Within ML-DFT (r2SCAN), Ga2AsSb(001) with a NiGa overlayer is found to have an energy per unit interface area of 0.86 J m-2.
Within ML-DFT (r2SCAN), diamond(001) with a HfCo overlayer is found to have an energy per unit interface area of 3.31 J m-2.
Within ML-DFT (r2SCAN), Sc3In on Ge(110) is found to have an energy per unit interface area of -1.53 J m-2.
Within ML-DFT (r2SCAN), InAlAs2(110) with a Rh3Te2 overlayer is found to have an energy per unit interface area of 0.31 J m-2.
AlN(000-1) with a NiGe overlayer was studied in ML-DFT (r2SCAN), where its energy per unit interface area equals 2.15 J m-2.
Within ML-DFT (r2SCAN), Sc5Si3 on Si(001), with segregated Ca is found to have an energy per unit interface area of 0.66 J m-2.
Within ML-DFT (r2SCAN), LaRh3 on 3C-SiC(110) is found to have an energy per unit interface area of 1.28 J m-2.
4H-SiC(0001) with a LaSi overlayer was studied in ML-DFT (r2SCAN), where its energy per unit interface area equals 1.82 J m-2.
Within ML-DFT (r2SCAN), InAlAs2(110) with a Ti3Sb overlayer is found to have an energy per unit interface area of 0.15 J m-2.
AlGaSb2(001) with a NbB2 overlayer was studied in ML-DFT (r2SCAN), where its energy per unit interface area equals 1.34 J m-2.
TiB2 on Ge(110) was studied in ML-DFT (r2SCAN), where its energy per unit interface area equals 2.10 J m-2.
c-BN(001) with an Ag3In overlayer was studied in ML-DFT (r2SCAN), where its energy per unit interface area equals 4.96 J m-2.
ErH2 on CdSe(000-1) was studied in ML-DFT (r2SCAN), where its energy per unit interface area equals -1.17 J m-2.
WNi4 on H-terminated diamond(001) was studied in ML-DFT (r2SCAN), where its energy per unit interface area equals 2.65 J m-2.
Within ML-DFT (r2SCAN), YRh5 on AlN(0001) is found to have an energy per unit interface area of 1.05 J m-2.
ScPt3 on diamond(111) was studied in ML-DFT (r2SCAN), where its energy per unit interface area equals 3.68 J m-2.
Within ML-DFT (r2SCAN), ZnO(000-1) with a NbIr overlayer is found to have an energy per unit interface area of -0.73 J m-2.
Within ML-DFT (r2SCAN), AlN(10-10) with a Nb3Sb overlayer is found to have an energy per unit interface area of 2.34 J m-2.
ZnO(000-1) with a NiBi2 overlayer was studied in ML-DFT (r2SCAN), where its energy per unit interface area equals 0.89 J m-2.
AlP(110) with a PtSn4 overlayer was studied in ML-DFT (r2SCAN), where its energy per unit interface area equals 0.89 J m-2.
Within ML-DFT (r2SCAN), H-terminated diamond(001) with a ZrRh3 overlayer is found to have an energy per unit interface area of 2.15 J m-2.
Within ML-DFT (r2SCAN), HfPt3 on AlGaAs2(110) is found to have an energy per unit interface area of 0.97 J m-2.
Within ML-DFT (r2SCAN), H-terminated diamond(001) with a Mo3Ga overlayer is found to have an energy per unit interface area of 2.53 J m-2.
AlN(10-10) with a HfB2 overlayer was studied in ML-DFT (r2SCAN), where its energy per unit interface area equals 3.12 J m-2.
Within ML-DFT (r2SCAN), GaSb(110) with a Ta2AlC overlayer is found to have an energy per unit interface area of 0.91 J m-2.
La2Ni3 on BP(110) was studied in ML-DFT (r2SCAN), where its energy per unit interface area equals -0.49 J m-2.
NbB2 on 4H-SiC(0001) was studied in ML-DFT (r2SCAN), where its energy per unit interface area equals 1.36 J m-2.
Within ML-DFT (r2SCAN), AlN(0001) with a Fe2P overlayer is found to have an energy per unit interface area of 2.82 J m-2.
Within ML-DFT (r2SCAN), Si(111) with a Lu5Si3 overlayer is found to have an energy per unit interface area of 0.76 J m-2.
Within ML-DFT (r2SCAN), CdZnTe2(110) with an Ag3In overlayer is found to have an energy per unit interface area of 0.52 J m-2.
Within ML-DFT (r2SCAN), ZnTe(001) with a ScCu2Ga overlayer is found to have an energy per unit interface area of -0.02 J m-2.
Within ML-DFT (r2SCAN), TaC on O-terminated diamond(110) is found to have an energy per unit interface area of -0.86 J m-2.